Within ML-r2SCAN+rVV10 shifted to the HSE06 gap, OsCs$_2$FCl$_5$ (I4mm, no. 107) is found to have a direct absorption coefficient at 589 nm of 0.0 per μm. Within ML-r²SCAN, Zn$_4$Cu$_2$Mg (P4$_2$/mnm, no. 136) is found to have a lowest unscreened intraband plasma energy over electric-field directions of 6.31 eV. Within ML-r2SCAN+U, Mg$_2$CaF$_6$ (C2/m, no. 12) is found to have a conduction-band effective mass along c of 0.57 m0. PbPt$_2$Cr$_4$Ti$_6$O$_{30}$ (C222$_1$, no. 20) was studied in ML-r²SCAN, where its transverse acoustic velocity equals 3.07 km/s. Zn$_5$Fe$_2$B$_3$Ir$_2$Rh$_{12}$ (Fddd, no. 70) was studied in ML-r²SCAN, where its cohesion energy calculated with SO coupling equals 4.93 eV atom⁻¹. BiInO3 (Pnma) was studied in ML-r²SCAN, where its Fröhlich α (electrons) equals 2.25. RbSbGa$_2$O$_6$ (Cc, no. 9) was studied in ML-r²SCAN, where its absolute infrared intensity of the most intense band equals 785 km/mol. Within ML-r²SCAN, AgNbLaAs$_3$ (P6$_3$mc, no. 186) is found to have a C11 of 142 GPa. Within ML-r²SCAN, CoCr$_5$N$_4$ (Cm, no. 8) is found to have an interband ε$_2$ at 3 eV of 14.9. InNiNb$_2$ (P4/mmm, no. 123) was studied in ML-r²SCAN, where its ρλ equals 10.4 ×10⁻¹⁶ Ω m². InAcLi$_2$Se$_4$ (Ama2, no. 40) was studied in ML-GW (G0W0 from r2SCAN), where its estimated minimum direct band gap equals 3.51 eV. Within ML-r²SCAN, ThSmGe$_2$ (I4$_1$/amd, no. 141) is found to have a daylight transmittance of a 10 nm film of 25.4 %. Within ML-r²SCAN, Na3Zr4Ti2Sb9O36 (R-3c) is found to have a total integrated IR intensity of 37349 km/mol. Tl$_2$SiBrCl$_3$ (Pmmm, no. 47) was studied in ML-r2SCAN+rVV10 and r2SCAN, where its Fröhlich α (electrons) equals 3.02. A carbon dopant on a nitrogen site (C$_\text{N}$) in hafnium nitride chloride (R$\bar{3}$m, no. 166) was studied in ML-r2SCAN+rVV10, against HSE06's band edges, where its ionization energy of the deepest defect level, measured from the nearer band edge equals 1.23 eV. Within ML-HSE, In$_4$ZnSiSO$_{12}$ (C2/c, no. 15) is found to have a magnetic moment of 0.000 μB per atom.